Formula; Theory; Remark; Predicted Tauc gap [eV]
melt-quenched amorphous HfTaBON (17 at.% Hf, 9.9 at.% Ta, 7.1 at.% B, 59.4 at.% O and 6.6 at.% N); ML-r²SCAN with HSE06's shift; "a learned potential made the glass; this method failed a lab check"; 4.2
melt-quenched amorphous silicon hafnium aluminum oxide (Si0.54Hf0.23Al0.23O1.885); ML-r²SCAN with HSE06's shift; "a learned potential made the glass; this method failed a lab check"; 6.2
melt-quenched amorphous AlBGeON (21.7 at.% Al, 19.1 at.% B, 3.5 at.% Ge, 30.6 at.% O and 25.1 at.% N); ML-r²SCAN with HSE06's shift; "a learned potential made the glass; this method failed a lab check"; 4.7
melt-quenched amorphous HfLuON (35.5 at.% Hf, 3.5 at.% Lu, 30.5 at.% O and 30.5 at.% N); ML-r²SCAN with HSE06's shift; "a learned potential made the glass; this method failed a lab check"; 3.2
amorphous Ni oxynitride with 48% N; ML-r²SCAN with HSE06's shift; "a learned potential made the glass; this method failed a lab check"; 2.9
melt-quenched amorphous Al-Ba-O (cation ratio Al:Ba = 77:23); ML-r²SCAN with HSE06's shift; "a learned potential made the glass; this method failed a lab check"; 5.5
melt-quenched amorphous titanium silicon phosphorus oxide (Ti0.64Si0.25P0.11O2.055); ML-r²SCAN with HSE06's shift; "a learned potential made the glass; this method failed a lab check"; 4.3
melt-quenched amorphous In3Ge5Se2; ML-r²SCAN with HSE06's shift; "a learned potential made the glass; this method failed a lab check"; 0.3
melt-quenched amorphous WAs4; ML-r²SCAN with HSE06's shift; "a learned potential made the glass; this method failed a lab check"; 1.5
amorphous La79Fe21 oxide; ML-r²SCAN with HSE06's shift; "a learned potential made the glass; this method failed a lab check"; 4.4
amorphous Hf41Zr32Ta27 oxide; ML-r²SCAN with HSE06's shift; "a learned potential made the glass; this method failed a lab check"; 4.9
melt-quenched amorphous Si-Al-O (cation ratio Si:Al = 81:19); ML-r²SCAN with HSE06's shift; "a learned potential made the glass; this method failed a lab check"; 7.0
amorphous Al69Mg18P13 oxide; ML-r²SCAN with HSE06's shift; "a learned potential made the glass; this method failed a lab check"; 5.7
amorphous Si54Fe46 oxide; ML-r²SCAN with HSE06's shift; "a learned potential made the glass; this method failed a lab check"; 4.5
melt-quenched amorphous gallium aluminum magnesium oxide (Ga0.54Al0.24Mg0.22O1.39); ML-r²SCAN with HSE06's shift; "a learned potential made the glass; this method failed a lab check"; 3.8
melt-quenched amorphous Sb-S-Te (29 at.% S and 28 at.% Te, balance Sb); ML-r²SCAN with HSE06's shift; "a learned potential made the glass; this method failed a lab check"; 0.9
amorphous Sb31Ge4Se65; ML-r²SCAN with HSE06's shift; "a learned potential made the glass; this method failed a lab check"; 1.4
melt-quenched amorphous lutetium silicon zinc oxide (Lu0.43Si0.36Zn0.21O1.575); ML-r²SCAN with HSE06's shift; "a learned potential made the glass; this method failed a lab check"; 4.9
amorphous As28Si6Se41Te25; ML-r²SCAN with HSE06's shift; "a learned potential made the glass; this method failed a lab check"; 1.2
amorphous As24Ge26Se50; ML-r²SCAN with HSE06's shift; "a learned potential made the glass; this method failed a lab check"; 1.3
amorphous W65B19La16 oxide; ML-r²SCAN with HSE06's shift; "a learned potential made the glass; this method failed a lab check"; 4.3
melt-quenched amorphous tellurium silicon potassium oxide (Te0.58Si0.32K0.1O1.85); ML-r²SCAN with HSE06's shift; "a learned potential made the glass; this method failed a lab check"; 3.7
melt-quenched amorphous As-Se-Te-Ge (30 at.% Se, 18 at.% Te and 15 at.% Ge, balance As); ML-r²SCAN with HSE06's shift; "a learned potential made the glass; this method failed a lab check"; 1.0
melt-quenched amorphous SiAlON (28.1 at.% Si, 8.9 at.% Al, 50.5 at.% O and 12.6 at.% N); ML-r²SCAN with HSE06's shift; "a learned potential made the glass; this method failed a lab check"; 5.9